# A fitted model's guesses for possibly hypothetical materials

Calculations on the PtGe(101)/Cr$_2$AlC(0001) interface with ML-r2SCAN+rVV10 (remark: this method failed a lab check) yield an interface separation energy of 4.2 J m⁻². Calculations on P63mc AlN(10-10) on I4/m Nb5Te4(110), fit 4 with ML-r2SCAN+rVV10 (remark: this method failed a lab check) yield an interface separation energy of 1.0 J m⁻². Calculations on the Cr$_5$B$_3$(112)/CsPbCl$_3$(110) interface with ML-r2SCAN+rVV10 (remark: this method failed a lab check) yield an interface separation energy of 1.5 J m⁻². Calculations on Pbcn Mo2C(101) on I41/amd Mo2N(100) with ML-r2SCAN+rVV10 (remark: this method failed a lab check) yield an interface separation energy of 4.6 J m⁻². Calculations on the V$_2$GaC(0001)/GdNbO$_4$(110) interface, lattice match 2 with ML-r2SCAN+rVV10 (remark: this method failed a lab check) yield an interface separation energy of 1.6 J m⁻². Calculations on Fm-3m PrH2(110) on P-1 HfZrO4(001) [baddeleyite (001)] with ML-r2SCAN+rVV10 (remark: this method failed a lab check) yield an interface separation energy of 1.5 J m⁻². Calculations on the PbBr$_2$(100)/BeTe(110) interface with ML-r2SCAN+rVV10 (remark: this method failed a lab check) yield an interface separation energy of 0.4 J m⁻². Calculations on the VN(100)/TiO$_2$(100) (P4$_2$/mnm) interface with ML-r2SCAN+rVV10 (remark: this method failed a lab check) yield an interface separation energy of 1.1 J m⁻².